Learned estimates of DFT results for known or invented materials (not calculations):

When amorphous Y49Sc21Al20Hf10 oxynitride with 49% N is calculated with ML-r2SCAN+rVV10 (remark: a learned potential made the glass), the Young's modulus is 126 GPa. When amorphous (BaO)0.78(Y2O3)0.22 is calculated with ML-r2SCAN+rVV10 (remark: a learned potential made the glass), the Young's modulus is 49.7 GPa. We ran ML-r2SCAN+rVV10 on amorphous Hf51Ti43Ta6 oxide (remark: a learned potential made the glass) and found that its Young's modulus is 134 GPa. We ran ML-r2SCAN+rVV10 on amorphous In21Sb21Se58 (remark: a learned potential made the glass) and found that its Young's modulus is 26.5 GPa. When amorphous B62Ta32N6 at 2.428 g/cm³ is calculated with ML-r2SCAN+rVV10 (remark: a learned potential made the glass), the Young's modulus is 327 GPa. When amorphous Si0.9Ca0.1O1.603N0.198 is calculated with ML-r2SCAN+rVV10 (remark: a learned potential made the glass), the Young's modulus is 81 GPa. When amorphous Si67N24H9 at 2.178 g/cm³ is calculated with ML-r2SCAN+rVV10 (remark: a learned potential made the glass), the Young's modulus is 108 GPa. When amorphous Hf0.73Ba0.27O1.258N0.315 is calculated with ML-r2SCAN+rVV10 (remark: a learned potential made the glass), the Young's modulus is 98 GPa.